Ta$_4$Bi$_2$CaRb$_2$O$_{15}$ (space group P2/m) was studied in ML-DFT (r2SCAN), where its B$_0$ equals 77 GPa. The (201) surface of Ni7Sb2Pt7 (space group P4/mmm) was studied in ML-r²SCAN+rVV10, where its surface energy σ equals 1.9 J/m2. Within ML-r²SCAN+U, CaMn$_2$P$_2$O$_8$ (space group C2/c) is found to have an estimated electronic band gap of 4.0 eV. Within ML-DFT (r2SCAN), Ti$_2$ZrC$_3$ (space group P$\bar{3}$m1) is found to have a plasma energy of 3.7 eV. Within ML-r²SCAN+rVV10, In$_{0.09}$Sb$_{0.4}$Se$_{0.51}$ glass (remark: a learned potential made the glass) is found to have a mass density (ρ) of 5.5 g cm⁻³. Within ML-r²SCAN+D4, the (010) surface of CeYbS3 (space group Cmcm) is found to have a surface energy σ of 0.8 J/m2. Within ML-r²SCAN+rVV10, Rb$_2$GaGe$_6$Rh$_6$ (space group Cmmm) is found to have a shear elastic modulus of 29 GPa. Within ML-DFT (r2SCAN), HgFr$_2$F$_4$ (space group I4/mmm) is found to have a B$_0$ of 35 GPa. monolayer PtTe2 on Cu3Au(111) was studied in ML-r²SCAN+rVV10, where its energy per unit area to separate the interface into unrelaxed slabs equals 1.2 J/m2. Within ML-HSE06 with spin–orbit coupling, the In$_{0.1875}$Al$_{0.125}$Ga$_{0.6875}$P–aluminum phosphide heterointerface (substrate: Al$_{0.875}$Ga$_{0.125}$P(110)) (remark: this method failed a lab check) is found to have a barrier height for electrons going from In$_{0.1875}$Al$_{0.125}$Ga$_{0.6875}$P to AlP of -0.4 eV. the Ba$_2$BN$_2$I (20$\bar{1}$) surface (space group P2$_1$/m) (from the bulk band edges) was studied in ML-hybrid DFT (HSE06), where its valence band maximum below the vacuum level equals 4.6 eV. B$_{0.46}$Hf$_{0.25}$Si$_{0.18}$Ta$_{0.11}$O$_{1.825}$ glass was studied in ML-r²SCAN+rVV10 (remark: a learned potential made the glass), where its mass density (ρ) equals 4.6 g cm⁻³. Within ML-r²SCAN+rVV10, a lithium hydroxide (001)/zinc tin phosphide (110) junction (remark: this method failed a lab check) is found to have an ideal work of separation of 0.2 J/m2. Within ML-DFT (r2SCAN), Mg$_6$Ca$_6$Ba (space group Immm) is found to have a plasma energy of 3.2 eV. HgIn$_4$Na$_6$Te$_7$S$_2$ (space group Cc) (calculated at 300 K) was studied in ML-r²SCAN+rVV10, where its κ$_L$ (isotopically pure) equals 0.4 W/mK. Within ML-r²SCAN+rVV10 with HSE06 band edges, the discandium carbide (0001)/aluminum nitride (11$\bar{2}$0) contact, fit 2 (remark: this method failed a lab check) is found to have a barrier height Φ$_{Bn}$ of 2.4 eV. Within ML-DFT (r2SCAN), ScMg2Rh3 (space group P3m1) is found to have a plasma energy of 5.3 eV. NiYC (space group P4$_2$/mmc) was studied in ML-hybrid DFT (HSE06), where its estimated electronic band gap equals 0.0 eV. Within ML-r²SCAN+rVV10, Re(0001) on NaF(001) (rock salt structure) (remark: this method failed a lab check) is found to have an ideal work of separation of 0.4 J/m2. Within ML-DFT (r2SCAN), SnInMnMgCa (space group P2$_1$/c) is found to have a plasma energy of 2.4 eV. Ga$_2$Al$_2$MnLuO$_8$ (space group P2$_1$) was studied in ML-DFT (r2SCAN), where its static k value equals 12. NpSe$_2$Cl$_2$ (space group C2/m) was studied in ML-r²SCAN+rVV10, where its electron effective mass equals 6 m_0. molybdenum(110) on top of layered boron nitride-structured boron nitride (0001) was studied in ML-r²SCAN+rVV10 (remark: this method failed a lab check), where its ideal work of separation equals 0.8 J/m2. Ga$_{0.53}$Zn$_{0.4}$Hf$_{0.07}$O$_{1.335}$ glass was studied in ML-r²SCAN+rVV10 (remark: a learned potential made the glass), where its Young's modulus equals 105 GPa. In0.625Ga0.375As/ZnS0.25Te0.75 on GaAs0.1875P0.8125(001) was studied in ML-HSE06 with spin–orbit coupling (remark: this method failed a lab check), where its barrier height for electrons going from In$_{0.625}$Ga$_{0.375}$As to ZnS$_{0.25}$Te$_{0.75}$ equals 0.7 eV. Within ML-r²SCAN+rVV10, I-42d CdGeAs2(101) on I4/mmm Ca4As2O(101) (remark: this method failed a lab check) is found to have an ideal work of separation of 1.0 J/m2. SnBaS$_2$ (space group P2$_1$/c) was studied in ML-hybrid DFT (HSE06), where its estimated electronic band gap equals 2.2 eV. Sr4MgPdSi2 (space group I4/mcm) was studied in ML-DFT (r2SCAN), where its heat of formation equals -0.5 eV per atom. Within ML-r²SCAN+rVV10, Hf$_{0.54}$Zr$_{0.24}$Ti$_{0.18}$Al$_{0.04}$O$_{1.98}$ glass (remark: a learned potential made the glass) is found to have a mass density (ρ) of 7.4 g cm⁻³. molybdenum(110) on top of potassium bromide (001) was studied in ML-r²SCAN+rVV10 with HSE06 band edges, where its barrier height Φ$_{Bn}$ equals 1.6 eV. Within ML-DFT (r2SCAN), the (110) surface of Co2SnAl (space group Fm-3m) is found to have an energy of hydrogen adsorption with the regularized-restored SCAN (r²SCAN) functional of -0.6 eV. Within ML-r²SCAN with HSE06's shift, Ti$_{0.5}$Hf$_{0.3}$Y$_{0.13}$Si$_{0.07}$O$_{1.935}$ glass (remark: a learned potential made the glass; this method failed a lab check) is found to have an estimated E$_{Tauc}$ of 4.3 eV.